These calculated values have been blurred a little, so none is exact

1. ferroelectric orthorhombic hafnium oxide, C incorporated on the O sublattice paired with La incorporated on the Hf sublattice (C$_{O}$–La$_{Hf}$): approximate HSE E$_b$ (energy released on pairing) for C$_{O}^{-2}$ + La$_{Hf}^{-1}$ → (C$_{O}$–La$_{Hf}$)$^{-3}$ -0.97 eV
2. molybdenite (molybdenum disulfide) (space group P6$_3$/mmc, no. 194), Mo vacancy paired with a H interstitial (V$_{Mo}$–H$_{i}$): approximate HSE (remark: v_Mo–H_i(-3) may not be converged) E$_b$ (energy released on pairing) for V$_{Mo}^{-2}$ + H$_{i}^{-1}$ → (V$_{Mo}$–H$_{i}$)$^{-3}$ 1.9 eV